Neural-network predictions for real and hypothetical materials (not first-principles results):

We ran ML-HSE06+SOC on AlSb/CdSe on InP(001) (remark: this method failed a lab check) and found that its ΔEc (second layer relative to the first layer) is -1.06 eV.

We ran ML-HSE06 hybrid DFT on amorphous As8P29Se63 (remark: a learned potential made the glass) and found that its predicted Eg (without band tails) is 2.26 eV.

When monoclinic Ba3Sn2P4 (space group P2_1/c, monoclinic) (calculated at 300 K) is calculated with ML-r2SCAN+rVV10, the monoisotopic lattice thermal conductivity is 2.63 W/m·K.

When the interface between Au(001) and LaOBr(001) (matlockite type) is calculated with ML-r2SCAN+rVV10 (remark: this method failed a lab check), the W_sep is 0.40 J/m^2.

We ran ML-r2SCAN meta-GGA on cubic HfNiPdAl (space group F-43m, cubic) and found that its heat of formation is -0.71 eV atom⁻¹.

When Nb(110) on YPO4(100) (zircon structure) is calculated with ML-r2SCAN+rVV10 with HSE06 band edges, the electron barrier height is 3.07 eV.

We ran ML-r2SCAN meta-GGA on tetragonal Hf7Zn2H (space group I4/mmm, tetragonal) and found that its modulus of rigidity (G) is 52 GPa.

When hexagonal YPd3In2 (space group P6/mmm, hexagonal) is calculated with ML-r2SCAN meta-GGA, the heat of formation is -0.69 eV atom⁻¹.

We ran ML-DD-RSH-CAM on a Sb monovacancy in orthorhombic GaAlSb2 (space group Pmc2_1, orthorhombic) (remark: further charges may be stable) and found that its trap level Et − Ev (0/-) is 0.62 eV.

We ran ML-r2SCAN+rVV10 on Na9GaSi6O18 (space group C2) and found that its predicted E_gap is 4.71 eV.

When monoclinic C4H7LiO2 (space group P2_1/c, monoclinic) is calculated with ML-r2SCAN+rVV10, the me* is 4.0 m_e.

We ran ML-r2SCAN+rVV10 on R-3 NiTiO3(0001) on Fd-3m Ge(111) (remark: this method failed a lab check) and found that its W_sep is 1.17 J/m^2.

When the MgSe0.125Te0.875/Cd0.375Mg0.625Te heterojunction, coherently strained to (001)-oriented CdTe is calculated with ML-HSE06+SOC (remark: this method failed a lab check), the ΔEc (second layer relative to the first layer) is -0.30 eV.

We ran ML-r2SCAN+rVV10 with HSE06 band edges on tetragonal TaP(101) deposited on rhombohedral MgPdF6(21-3-2) (remark: this method failed a lab check) and found that its electron barrier height is 0.80 eV.

When the (110) cubic NaPd3 surface (space group Pm-3m, cubic) is calculated with ML-r2SCAN meta-GGA, the E_surf is 1.18 J/m^2.

When I vacancy in AlI3 (space group Cmcm) is calculated with ML-DD-RSH-CAM (remark: further charges may be stable), the trap level Et − Ev (0/-) is 3.02 eV.

When trigonal InSb3F18 (space group P-3c1, trigonal) is calculated with ML-HSE06 hybrid DFT, the predicted E_gap is 6.35 eV.

When TeAl2Se4 (space group I-4) is calculated with ML-HSE06 hybrid DFT, the predicted E_gap is 2.26 eV.

When cubic Sc2Al2GeO8 (space group I2_13, cubic) is calculated with ML-HSE06 hybrid DFT, the ion-clamped dielectric constant is 3.41.

We ran ML-r2SCAN+rVV10 with HSE06 band edges on tetragonal AgInSe2(110) deposited on orthorhombic Sb2Se3(100) and found that its ΔEv (film relative to the substrate) is 0.20 eV.

We ran ML-HSE06 hybrid DFT on monoclinic Ga3InO6 (space group P2/c, monoclinic) and found that its heat of formation is -1.86 eV atom⁻¹.

When the (001) orthorhombic FeMnNi2 surface (space group Cmcm, orthorhombic) is calculated with ML-RPBE, the ΔE_ads(OH) at the RPBE level is -0.49 eV.

We ran ML-HSE06+SOC on the Cd0.25Mg0.75Se/Zn0.375Cd0.625Se0.625Te0.375 heterojunction, coherently strained to (001)-oriented Hg0.25Mg0.75Se (remark: this method failed a lab check) and found that its ΔEc (second layer relative to the first layer) is -0.44 eV.

We ran ML-r2SCAN+rVV10 on monoclinic MgP4Te (space group P2_1, monoclinic) and found that its bulk modulus B is 34.4 GPa.